Output of a DFT surrogate for materials that may not exist (not calculations).

When ZrGa3Zn2 [P4/mmm] is calculated with ML-r²SCAN, the ΘD is 335 K.

When CoAu5 [#123] is calculated with ML-r²SCAN, the ΘD is 162 K.

We ran ML-r²SCAN on MnCu4Si3Ag2Se4S6 [#15] and found that its ΘD is 281 K.

When LiAl(AsO4)(OH) [#2] is calculated with ML-r²SCAN, the ΘD is 672 K.

We ran ML-r2SCAN+U on Te2O(PO4)2 [Cmce] and found that its ΘD is 386 K.

We ran ML-r2SCAN+rVV10 on Cs2Rb2NaTlBr14 [#11] and found that its ΘD is 123 K.

We ran ML-r2SCAN+rVV10 on CdI2 [R-3m] and found that its ΘD is 128 K.

We ran ML-r²SCAN on PmTa25C26 [#148] and found that its ΘD is 568 K.

We ran ML-r²SCAN on ScYbAs2 [#51] and found that its ΘD is 306 K.

When N6Ga7 [#166] is calculated with ML-r²SCAN, the ΘD is 546 K.

When Mg5Ge5Ir6Rh4 [#5] is calculated with ML-r²SCAN, the ΘD is 347 K.

When LiMg4Be4AlPd6 [P-4m2] is calculated with ML-r²SCAN, the ΘD is 383 K.

When Ti5VRh6 [Immm] is calculated with ML-r²SCAN, the ΘD is 417 K.

We ran ML-r2SCAN+rVV10 on Sr3Ga2Sb4 [#12] and found that its ΘD is 195 K.

When Al2Zn3In2Ag2O10 [P4mm] is calculated with ML-r²SCAN, the ΘD is 381 K.

We ran ML-r²SCAN on La2Pt4ZnBi [#164] and found that its ΘD is 189 K.